Task: estimate the ML-r2SCAN meta-GGA result for YCo2P2 (space group P4/nmm, no. 129).
Answer: estimated band gap 0.0 eV

Task: estimate the ML-r²SCAN+rVV10 result for Al6ZnCd4Se14 (space group R3, no. 146).
Answer: estimated band gap 2.3 eV

Task: estimate the ML-r²SCAN+rVV10 result for Y6Te5As2 (space group R-3m, no. 166).
Answer: estimated band gap 0.0 eV

Task: estimate the ML-r²SCAN+U result for Eu2Mg2MnSiO8 (space group Pnma, no. 62).
Answer: estimated band gap 0.0 eV